# ML estimates for materials that may not exist

| crystal | theory | remark | Schottky barrier to the conduction band [eV] |
|---|---|---|---|
| graphite contact to 1L SnSe2 | ML-r2SCAN+rVV10 with HSE06 band edges | this method failed a lab check | 0.19 |